These notes report only estimates from a machine-learned model of what the named methods would give, not calculations or measurements. Some random noise has been added.

Using ML-predicted r²SCAN+rVV10, we find that the relaxed adhesion energy (work per area to split the interface, minimized over which surface keeps the impurity) for an interface holding an amount of Ti equivalent to 1.43 ML between antimony (0001) and yttrium hexaboride (111) (calcium hexaboride type) (remark: this method has passed no lab check, and failed one on pairs that react) is 1.9 J m⁻².
The ML-predicted r2SCAN value of the interfacial work of separation for the tin (100)/Mo-terminated strontium molybdate(IV) (001) (cubic perovskite type) boundary decorated with an amount of H equivalent to 1/3 ML (remark: not checked against measurements) is 0.4 J m⁻².
With ML-predicted r²SCAN+rVV10, the relaxed separation work for the nickel (001)-on-Mg-terminated potassium magnesium fluoride (001) (cubic perovskite type) interface carrying Ti at 6.4 atoms per nm² (remark: this method failed a lab check: a work of adhesion's change between two substrates) is 1.30 J m⁻².
ML-predicted r²SCAN+rVV10 | the barium (110)/titanium nitride (110) (rock salt type) interface after the addition of C at 1/2 monolayer coverage (remark: this method has passed no lab check, and failed one on pairs that react) | film-substrate work of separation (including relaxation, with the impurity remaining on the surface where it is more stable) | about 2.2 J m⁻²
Using ML-predicted r²SCAN+rVV10, we find that the impurity-modified work of separation for Hf-terminated strontium hafnate (010) (orthorhombic perovskite type) coated with rhenium (0001), with O at 10.0 atoms per nm² at the boundary (remark: this method failed a lab check: a work of adhesion's change between two substrates) is 1.1 J m⁻².
With exchange and correlation described by ML-predicted r2SCAN, the relaxed adhesion energy (work per area to split the interface, minimized over which surface keeps the impurity) for cobalt (0001) on N-terminated molybdenum mononitride (11-20) (δ-MoN type) with Cl at a coverage of 0.43 ML between them (remark: not checked against measurements) is 0.2 J m⁻².
In the ML-predicted r2SCAN description of a layer of indium (101) on a substrate of Ta-terminated ditantalum nitride (0001) (ε-Fe2N type) with F at 9.1 atoms per nm² sandwiched between them (remark: not checked against measurements), the film-substrate work of separation (including relaxation, with the impurity remaining on the surface where it is more stable) is 0.50 J m⁻².
The value we adopt for the ML-predicted r2SCAN relaxed work of separation (impurity left on the energetically preferred surface) of yttrium hexaboride (111) (calcium hexaboride type) coated with antimony (0001), with 7.8e14 atoms/cm² of Mg at the boundary (remark: not checked against measurements) is about 0.59 J m⁻².
With the ML-predicted r2SCAN functional, the relaxed separation work for palladium (111) bonded to zinc oxide (11-20) (wurtzite type) with 1.0e15 Zr atoms per square centimetre in between (remark: not checked against measurements) works out to 3.5 J m⁻².
